Task: estimate the ML-r²SCAN result for CrAsSe₃ (P6̄2m, No. 189).
Answer: estimated band gap 0.19 eV

Task: estimate the ML-r2SCAN+rVV10 result for SrTm₆TiMnN₇ (Pmmn, No. 59) (remark: 4f levels left out).
Answer: estimated band gap 0.00 eV